Estimated by a model fitted to DFT

Sr2Ru3O10(10-1) on Sr4As2O(001); ML-estimated r²SCAN+rVV10 (remark: this method failed a lab check: work of separation); work of separation 1.74 J/m²
P-62m Pt2Ge(10-10) on I41/amd ThCl4(101); ML-estimated r²SCAN+rVV10 (remark: this method failed a lab check: work of separation); work of separation 0.46 J/m²
I4/mmm TiAl3(112) on Pna21 ZnSiN2(010); ML-estimated r²SCAN+rVV10 (remark: this method failed a lab check: work of separation); work of separation 2.53 J/m²
CuSe2(010) on PdCoO2(0001); ML-estimated r²SCAN+rVV10; work of separation 2.59 J/m²
Co(0001) on top of Y-terminated YB2(11−21); ML-estimated r²SCAN+rVV10 (remark: this method has passed no lab check, and failed one on pairs that react); work of separation 2.34 J/m²
HfN(100) on Zn(0001); ML-estimated r²SCAN+rVV10; work of separation 1.77 J/m²
c-BN(110) on KDyS2(0001); ML-estimated r²SCAN+rVV10; work of separation 0.33 J/m²
Pb(001) on top of SrVO3(110); ML-estimated r²SCAN+rVV10 (remark: this method has passed no lab check, and failed one on pairs that react); work of separation 0.46 J/m²
Ti3AlN(100) on BaSnO3(100); ML-estimated r²SCAN+rVV10 (remark: this method failed a lab check: work of separation); work of separation 3.62 J/m²
ZrGe(010) on PdSi(101); ML-estimated r²SCAN+rVV10; work of separation 2.4 J/m²
TiIr3(110) on Ir3Si(101); ML-estimated r²SCAN+rVV10; work of separation 4.93 J/m²
ZrTe3(001) on LaLuO3(100); ML-estimated r²SCAN+rVV10 (remark: this method failed a lab check: work of separation); work of separation 0.56 J/m²
IrO2(100) on cubic ZnS(111)B; ML-estimated r²SCAN+rVV10 (remark: this method failed a lab check: work of separation); work of separation 0.69 J/m²
Mo(110) on top of Ni2B(112); ML-estimated r²SCAN+rVV10 (remark: this method has passed no lab check, and failed one on pairs that react); work of separation 4.94 J/m²
YPd3(100) on trigonal La2O3(0001); ML-estimated r²SCAN+rVV10 (remark: this method failed a lab check: work of separation); work of separation 1.25 J/m²
Fm-3m Pd(100) on P63/mmc PtSb(10-10); ML-estimated r²SCAN+rVV10; work of separation 2.81 J/m²
P4/mcc TaTe4(100) on Pm-3m RbHgF3(110); ML-estimated r²SCAN+rVV10 (remark: this method failed a lab check: work of separation); work of separation 0.39 J/m²
Rh(110) on TaC(100); ML-estimated r²SCAN+rVV10; work of separation 3.51 J/m²
BaMg2As2(10-11) on BeO2H2(001); ML-estimated r²SCAN+rVV10; work of separation 0.64 J/m²
R-3m SrSn2As2(0001) on Fm-3m Th(111); ML-estimated r²SCAN+rVV10; work of separation 1.29 J/m²
Al3Sc(111) on CoSi(001) (FeSi structure); ML-estimated r²SCAN+rVV10 (remark: this method has passed no lab check, and failed one on pairs that react); work of separation 3.01 J/m²
Pt2Ge(10-11) on SiC2N4(100); ML-estimated r²SCAN+rVV10 (remark: this method failed a lab check: work of separation); work of separation 0.91 J/m²
HfIr3(100) on YGe(111); ML-estimated r²SCAN+rVV10; work of separation 4.59 J/m²
LaNi2(100) on ZrB12(100); ML-estimated r²SCAN+rVV10; work of separation 3.88 J/m²
Fm-3m Ir(110) on Pm-3m HfRu(111); ML-estimated r²SCAN+rVV10; work of separation 5.91 J/m²
Ge(110) on Ba3P4(100); ML-estimated r²SCAN+rVV10; work of separation 1.25 J/m²
Ti3AlC(111) on Li2S(111); ML-estimated r²SCAN+rVV10 (remark: this method failed a lab check: work of separation); work of separation 0.8 J/m²
Im-3m Ta(110) on P63/mmc TiSe(10-10); ML-estimated r²SCAN+rVV10; work of separation 2.79 J/m²
Cd(0001) on top of LaB6(111); ML-estimated r²SCAN+rVV10 (remark: this method has passed no lab check, and failed one on pairs that react); work of separation 0.94 J/m²
Zn(0001) on top of zinc blende-structured SiC(110); ML-estimated r²SCAN+rVV10 (remark: this method failed its lab check); work of separation 1.94 J/m²
Cmcm TaB(111) on Pna21 BeSiN2(100); ML-estimated r²SCAN+rVV10 (remark: this method failed a lab check: work of separation); work of separation 2.63 J/m²
TiSi(210) on ZrN(100); ML-estimated r²SCAN+rVV10; work of separation 1.74 J/m²